## Nb4SiSe8 (R3m), Nb on Si's site, in the growth that favours it most
ML-r2SCAN with HSE06 band edges results
remark: further charges may be stable
formation energy for EF in the middle of the band gap: 0.87 eV